A fitted model's guesses for known or invented materials (not simulated directly):

amorphous Zr73S27 oxide by ML-r²SCAN+rVV10 (remark: a learned potential made the glass) -> Young modulus 95 GPa
Ta<sub>4</sub>HgS<sub>8</sub> (P6<sub>3</sub>/mmc, no. 194), (11-20) face by ML-RPBE -> RPBE adsorption energy of H -0.43 eV
ordered Mg<sub>0.75</sub>Zn<sub>0.25</sub>O (R-3m, no. 166) by ML-r2SCAN -> directionally averaged lattice thermal conductivity κ<sub>l</sub> at 300 K for a monoisotopic composition (Peierls–Boltzmann equation, r2SCAN) 14.4 W/(m·K)
RaCu<sub>2</sub>SiSe<sub>4</sub> (Pmn2<sub>1</sub>, no. 31), Cu vacancy diffusion, ion charge: 1, path: the easiest by ML-r²SCAN on a learned potential's paths -> migration barrier 0.68 eV
amorphous silicon aluminum oxynitride (Al/(Si+Al) = 0.2, N/(N+O) = 0.76) by ML-r²SCAN with HSE06's shift (remark: a learned potential made the glass; this method failed a lab check) -> estimated Tauc optical gap 4.82 eV
Re<sub>2</sub>KO<sub>4</sub>F<sub>7</sub> (P2/c, no. 13) by ML-r²SCAN+rVV10 -> heat of formation -2.33 eV/atom
germanium disulfide (P2<sub>1</sub>/c, no. 14), Al substituting for Ge by ML-HSE06 (remark: further charges may be stable) -> (+/0) donor level above the valence band 0.42 eV
ZnN<sub>2</sub>Se<sub>2</sub>F<sub>4</sub> (C2/m, no. 12), (100) face by ML-r²SCAN+rVV10 -> ionisation energy 6.66 eV
Bi-doped Cu at 900 K by ML-r2SCAN -> ΔG<sub>seg</sub> (bulk → GB) -1.00 eV
Mg2IrRh3Ge4 (P-4m2) by ML-r2SCAN -> plasma frequency 4.17 eV
calcium (P6/mmm, no. 191), dilute Mg dopant by ML-r2SCAN -> enthalpy of solution from the pure element 0.10 eV
Li2GaZnS4 (I-4) by ML-r2SCAN -> α<sub>V</sub>/3 at 300 K 11.1 ppm/°C
Fm-3m Cu(110) on Pna21 ZnSiN2(100) by ML-r²SCAN+rVV10 (remark: this method failed a lab check) -> separation work 2.08 J/m^2
germanium diselenide (Fdd2, no. 43), N substituting for Se by ML-HSE06 (remark: further charges may be stable) -> (0/−) acceptor level above the valence band 0.84 eV
C9H10BF4NO2 (P-1) by ML-r²SCAN+rVV10 -> effective mass of holes 7.1 m0
amorphous Al41Y27Ta17Hf15 oxynitride with 50% N by ML-r²SCAN+rVV10 (remark: a learned potential made the glass) -> formation energy per atom -2.45 eV/atom
β-Al<sub>0.25</sub>In<sub>0.25</sub>Ga<sub>1.5</sub>O<sub>3</sub>/β-Al<sub>1.25</sub>In<sub>0.5</sub>Ga<sub>0.25</sub>O<sub>3</sub> on β-Al<sub>0.5</sub>In<sub>0.5</sub>GaO<sub>3</sub>(−201) by an ML model of a dielectric-dependent hybrid + spin-orbit coupling (remark: this method failed a lab check) -> electron barrier from β-Al<sub>0.25</sub>In<sub>0.25</sub>Ga<sub>1.5</sub>O<sub>3</sub> into β-Al<sub>1.25</sub>In<sub>0.5</sub>Ga<sub>0.25</sub>O<sub>3</sub> 0.57 eV
calcium thorium phosphate (Pc, no. 7) by ML-r2SCAN (remark: without LO-TO splitting) -> highest phonon wavenumber at q = 0 (without LO–TO splitting) 1125 1/cm
In<sub>0.5625</sub>Al<sub>0.1875</sub>Ga<sub>0.25</sub>As/MgSe<sub>0.1875</sub>Te<sub>0.8125</sub> on AlSb(001) by ML-HSE06 + spin-orbit coupling (remark: this method failed a lab check) -> hole barrier from In<sub>0.5625</sub>Al<sub>0.1875</sub>Ga<sub>0.25</sub>As into MgSe<sub>0.1875</sub>Te<sub>0.8125</sub> 0.87 eV
Pd in Al at 750 K by ML-r2SCAN -> ΔG<sub>seg</sub> (bulk → GB) -0.37 eV
Zn2ScO2(PO4) (C2/c) by ML-HSE06 -> estimated electronic band gap 5.30 eV
Al<sub>2</sub>ZnLi (Fm-3m, no. 225) by ML-PBEsol -> resistivity ρ at 300 K 5.5 uOhm cm
SnCr<sub>5</sub>S<sub>8</sub> (Cm, no. 8), (201) face by ML-RPBE -> CO adsorption energy (RPBE) -0.72 eV
yttrium molybdate (Pba2, no. 32) by ML-HSE06 -> ε<sub>∞</sub> 3.05
LuPt5Sn (P4/mmm), (112) surface by ML-r2SCAN -> workfunction 4.82 eV
Ga<sub>5</sub>Ba (P6/mmm, no. 191), (11-21) face by ML-r²SCAN+rVV10 -> workfunction 3.62 eV
ZnPt<sub>6</sub>Ta (P4/mmm, no. 123) by ML-r2SCAN -> modulus of rigidity (G) 99 GPa
fcc Cu (100) with a L21 Co<sub>2</sub>FeAl (110) overlayer, lattice match 3 by ML-r²SCAN+rVV10 (remark: this method failed a lab check) -> separation work 3.66 J/m^2
MgGeN2 (Pmc21) by ML-r2SCAN -> compression modulus 162 GPa
calcium arsenate (C2/c, no. 15), N substituting for O by ML-HSE06 (remark: further charges may be stable) -> (+/0) donor level above the valence band 1.54 eV
Ba<sub>2</sub>GeSb<sub>4</sub>S<sub>10</sub> (P4<sub>2</sub>/mbc, no. 135), Zn interstitial, in the growth regime where the defect forms most readily by ML-r²SCAN+rVV10 with HSE06 band edges (remark: further charges may be stable) -> formation energy with the Fermi level at midgap 1.56 eV
Ca6MnAl(BO3)6 (P-1) by ML-HSE06 -> ε<sub>∞</sub> 3.05